Approximate values: calculated results with some random noise added.

This section concerns a complex of substitutional Ge on the Al site and substitutional O on the N site in wurtzite AlN (P6₃mc), whose (0/-2) defect level above the top of the valence band in approximate r2SCAN is 4.4 eV.
Approximate r2SCAN predicts the ΔE (interstitial in Si bulk minus main interface site) for an interfacial N_Ge or N_Si defect in the Si₀.₅Ge₀.₅/Si(110) heterostructure (1.19 x 10^14 cm^-2) (remark: another sort of site lies lower; the alloy is an ordered stand-in) to be -0.08 eV.
Using approximate r2SCAN, we find that the dopant energy on the As sublattice deep inside GaAs, relative to the primary interface site for substitutional C on the As or P site at the In₀.₅Ga₀.₅P/GaAs(001) heterointerface (1.56 x 10^14 cm^-2) is 0.00 eV.
The three-dimensional migration energy that approximate HSE06 assigns to diffusion of O-site S via O vacancies in tetragonal GeO₂ (P4₂/mnm, rutile, q = 0) is about 3.5 eV.
For the AlP (110)/SrIn₂O₄ (001) heterojunction, the conduction-band offset (AlP minus SrIn₂O₄) expected from approximate r²SCAN+rVV10 with HSE06 band edges is about 0.85 eV.
